Surrogate-model predictions

* tetragonal TiAl(001)/cubic CsPbF3(100) interface: surrogate r2SCAN+rVV10 (remark: this method failed a lab check: work of separation) work of separation 1.95 J/m²